Surrogate-model predictions

crystal; space group; system; theory; result
hafnium dioxide (HfO₂); Pca2₁; Mn–Li complex (Mnᵢ–Li(Hf)); ML-hybrid DFT (HSE06); complex binding energy (Li(Hf)⁻³ + Mnᵢ⁺¹ ⇌ (Li(Hf)-Mnᵢ)⁻², energy released on pairing) 1.71 eV
wurtzite gallium(III) nitride; P6₃mc; Cu–vacancy complex (Cuᵢ–V(Ga)); ML-estimated hybrid DFT (HSE06); complex binding energy (V(Ga)⁰ + Cuᵢ⁺¹ ⇌ (V(Ga)-Cuᵢ)⁺¹, energy released on pairing) 2.72 eV
diamond cubic silicon; Fd3̄m; Ni–Fe complex (Niᵢ–Feᵢ); ML-hybrid DFT (HSE06); complex binding energy (Feᵢ⁰ + Niᵢ⁰ ⇌ (Feᵢ-Niᵢ)⁰, energy released on pairing) 0.18 eV